Estimates for ideal, clean interfaces

| crystal | functional | remark | result |
|---|---|---|---|
| fcc Pb(100)/tetragonal Si3Ge(112) [diamond structure (110)] interface | ML-estimated r2SCAN+rVV10 | this method failed a lab check: work of separation | work of separation (WoS) 1.37 J m⁻² |
| hexagonal AlN(11-20)/cubic K2Pt(110) interface | ML-estimated r2SCAN+rVV10 | - | work of separation (WoS) 0.82 J m⁻² |
| orthorhombic Bi2SiO5(100)/tetragonal BaTiO3(210) interface | ML-estimated r2SCAN+rVV10 | - | work of separation (WoS) 1.8 J m⁻² |
| fcc Cu(100)/cubic PbSe(100) interface | ML-estimated r2SCAN+rVV10 | this method failed a lab check: work of separation | work of separation (WoS) 1.36 J m⁻² |
| Pnma TcP3(100) on C2/c ZnSiO3(100) | ML-estimated r2SCAN+rVV10 | - | work of separation (WoS) 0.87 J m⁻² |
| tetragonal Ta5Si3(110)/cubic ScSe(100) interface | ML-estimated r2SCAN+rVV10 | - | work of separation (WoS) 2 J m⁻² |
| CsCl-type NdCd(100)/tetragonal HgCdTe2(100) [zincblende (110)] interface | ML-estimated r2SCAN+rVV10 | this method failed a lab check: work of separation | work of separation (WoS) 1.97 J m⁻² |
| hexagonal Ru(0001)/α-BaCu2S2(001) interface | ML-estimated r2SCAN+rVV10 | this method failed a lab check: work of separation | work of separation (WoS) 2.69 J m⁻² |
| La(111)/Ta-terminated Ta2B(001) (CuAl2 structure) | ML-estimated r2SCAN+rVV10 | this method has passed no lab check, and failed one on pairs that react | interfacial cleavage energy 2.77 J m⁻² |
| hexagonal Ti5Si3(10-10)/B2 TbMg(100) interface | ML-estimated r2SCAN+rVV10 | - | work of separation (WoS) 2.93 J m⁻² |
| P4/mmm NbRu(101) on Pnma BaCu2Se2(001) | ML-estimated r2SCAN+rVV10 | this method failed a lab check: work of separation | work of separation (WoS) 2.68 J m⁻² |
| P-31c Ti3O(10-11) on Cmcm ZrSi2(010) | ML-estimated r2SCAN+rVV10 | - | work of separation (WoS) 4.51 J m⁻² |
| trigonal Ti2O(0001)/orthorhombic ThSe2(001) interface | ML-estimated r2SCAN+rVV10 | this method failed a lab check: work of separation | work of separation (WoS) 2.63 J m⁻² |
| Bi(0001)/Mo-terminated Mo2B(001) (CuAl2 structure) | ML-estimated r2SCAN+rVV10 | this method has passed no lab check, and failed one on pairs that react | interfacial cleavage energy 2.35 J m⁻² |
| P42/n Nb3Si(100) on P4/mmm MnGa(001) | ML-estimated r2SCAN+rVV10 | - | work of separation (WoS) 3.92 J m⁻² |
| Al3Sc(111) on OsB2(110) (ruthenium diboride structure) | ML-estimated r2SCAN+rVV10 | this method has passed no lab check, and failed one on pairs that react | interfacial cleavage energy 3.28 J m⁻² |